Surrogate-model predictions

PrB₆ (111) deposited on SrSn (010) was studied in ML-r2SCAN+rVV10, where its interfacial work of separation equals 0.9 J/m2.